Crystal  Space group  Case  Functional  Remark  Result
La11Y5O24  C2  -  ML-r2SCANh  -  electronic dielectric constant 3.75
LaRh2Zn2B  P4/mmm  (221)-oriented surface  ML-DFT-PBEsol  -  specific surface energy 1.71 J m⁻²
amorphous As60La33Al7 oxide  -  -  ML-DFT (r2SCAN)  a learned potential made the glass  energy of formation -2.57 eV atom⁻¹
NiGa on AlP(001)  -  -  ML-DFT (r2SCAN)  -  interface energy 1.02 J m⁻²
Ag(111) contact to HfS2 monolayer  -  -  ML-r2SCAN+rVV10 with HSE06 band edges  this method failed a lab check  electron barrier height 0.24 eV
BiFeTe3  P-31m  -  ML-DFT (r2SCAN)  -  formation energy -0.08 eV atom⁻¹
PdSn3–SiGe(110) interface  -  -  ML-DFT (r2SCAN)  -  interface energy 0.65 J m⁻²
glassy Ge14As22Te42S22 (at.%)  -  -  ML-r2SCAN with HSE06's shift  a learned potential made the glass; this method failed a lab check  predicted optical band gap (Tauc) 0.88 eV
PbHfO3/NaNbO3 on BaSnO3(001)  -  -  an ML model of a dielectric-dependent hybrid+SOC  this method failed a lab check  conduction band step from PbHfO3 to NaNbO3 -1.01 eV
amorphous Ga18Ge25Se57  -  -  ML-r2SCAN with HSE06's shift  a learned potential made the glass; this method failed a lab check  predicted optical band gap (Tauc) 1.33 eV
BAs(110) [F-43m]/NdZn(110) [Pm-3m] interface  -  -  ML-r2SCAN+rVV10  this method failed a lab check  ideal work of separation (W_sep) 2.22 J m⁻²
Mo3Te2Se4  Amm2  -  ML-hybrid DFT (HSE06)  -  predicted E_gap 1.05 eV
largely disordered MgZn/a-ZrO2  -  -  ML-DFT (r2SCAN)  a learned potential made the glass; this method failed a lab check  Φm,eff 3.51 eV
In6AsP5  P31m  -  ML-r2SCAN+rVV10  -  predicted E_gap 0.95 eV
BaZnMo2O8  I4mm  -  ML-DFT (r2SCAN)  -  conduction-band effective mass 3.0 m_0
CuZn(110) contact to SnO monolayer  -  -  ML-r2SCAN+rVV10 with HSE06 band edges  this method failed a lab check  electron barrier height 1.44 eV
ordered RbHoTe1.75Se0.25  I4/m  -  ML-r2SCAN+rVV10  without LO-TO splitting  top zone-centre optical mode 165 cm⁻¹
MgSiN2(100) (β-NaFeO2 structure)/Rh(111) interface  -  -  ML-r2SCAN+rVV10  this method failed a lab check  separation work 2.57 J m⁻²
Li2InRhO4  P-43m  -  ML-hybrid DFT (HSE06)  -  predicted E_gap 3.15 eV
Tl2ScInS4  P-3m1  -  ML-r2SCAN+rVV10  -  hole effective mass 0.46 m_0
PtTe2 contact to ZrSe2 monolayer  -  -  ML-r2SCAN+rVV10 with HSE06 band edges  this method failed a lab check  electron barrier height 0.23 eV
BaPd2O4  I41/a  (001)-oriented surface  ML-DFT (r2SCAN)  -  specific surface energy 1.05 J m⁻²
BeGeN2  Pna21  -  ML-r2SCAN, quasi-harmonic to first order  -  r²SCAN orientation-averaged coefficient of linear thermal expansion at 300 K 4.1 10⁻⁶/K
InSi3N5  P21  -  ML-DFT (r2SCAN)  -  formation energy -0.94 eV atom⁻¹